Neural-network predictions for materials that may not exist (not calculations):

With ML-DFT (r2SCAN), we obtain for SrEuF4 in Cmc21, No. 36 a saturation magnetic polarisation Js of 0.82 T.